About these data: all values are estimated by a machine-learned model of the named method and are neither calculated nor measured. Some random noise has been added.

Applied to a tantalum interstitial defect next to a fluorine substitutional on silicon (Taᵢ–F_Si) in zinc-blende SiGe (atomically ordered alloy), ML-predicted HSE06 gives the complex binding energy (neutral pair from neutral constituents, positive if bound) as 2.5 eV.
The interfacial work of separation (both surfaces relaxed, impurity retained by the one that binds it more strongly) for an overlayer of Pd(111) on polar orthorhombic hafnia-type HfO2(210) with 12.3 atoms/nm² of silicon at the buried interface (remark: not checked against measurements), according to ML-predicted r²SCAN, is 0.73 J m⁻².
According to ML-predicted r²SCAN, the minimum segregation energy (interface minus semiconductor interior, at the most favourable site) for the sodium interstitial at the junction of Ti5Sn3 (relaxed from COD 1541129) and Si(111) (remark: an idealized interface) equals -1.4 eV.
Using ML-predicted HSE06, we find that the interstitial trapping energy (energy before capture minus energy after, neutral charge states throughout) for an extra lithium atom between lattice sites added to the InV complex in diamond cubic Si (Fd-3m) is 1.4 eV.
Question: For Nb on Si's site next to interstitial Pd in diamond cubic Si (Fd-3m), what is the binding energy (positive if they attract) (between neutral defects) in ML-predicted HSE06? Answer: 1.7 eV.
If you need the relaxed separation work (lower of the values for leaving the impurity on the film or on the substrate) for the RuAl(110)-on-B-ended ZrB2(0001) interface carrying sulfur at 0.75 monolayer coverage (remark: this method has passed no lab check, and failed one on pairs that react), ML-predicted r²SCAN+rVV10 gives 1.2 J m⁻².
[ML-predicted r²SCAN] The relaxed separation work for Ni(001) on N-ended ε-TaN-type TaN(11-21) with boron impurities at 1.2e15 cm⁻² trapped beneath the film (remark: not checked against measurements) is 2.7 J m⁻².
The ML-predicted HSE06 association energy (neutral defects, positive = bound) for Nb on a lattice site paired with an interstitial Ni atom in Si is about 0.5 eV.
ML-predicted HSE06 puts the Eb for neutral defects (positive = bound) for interstitial Au next to interstitial Cu in diamond cubic Si (Fd-3m) at 0.6 eV.
This section concerns the complex formed by a substitutional gallium dopant and a substitutional tungsten dopant in diamond cubic Si, whose binding energy of the complex (energy cost of separating the pair) for neutral pair from neutral constituents in ML-predicted HSE06 is 0.4 eV.
For a system consisting of an interstitial aluminum atom at the Si(001) face beneath a layer of Er5Si3 (remark: an idealized interface), the ML-predicted r²SCAN interfacial dopant segregation energy is -2.7 eV.
At the ML-predicted HSE06 level, the E_bind (positive means attraction) for neutral pair from neutral constituents for the complex formed by a substitutional Cu impurity at the W site and an interstitial Ag atom (Cu_W–Ag_i) in 2H-tungsten diselenide is 1.7 eV.
The relaxed adhesion energy (work per area to split the interface, minimized over which surface keeps the impurity) that ML-predicted r²SCAN assigns to an overlayer of Ag(111) on RuO2(110) with 9.4 sulfur atoms per square nanometre at the buried interface (remark: not checked against measurements) is 0.38 J m⁻².
With exchange and correlation described by ML-predicted HSE06, the binding energy (positive if they attract) (between neutral defects) for the B<sub>Si</sub>-Ni<sub>Si</sub> complex in zinc-blende SiGe (F-43m, cubic, long-range-ordered alloy) is 0.0 eV.
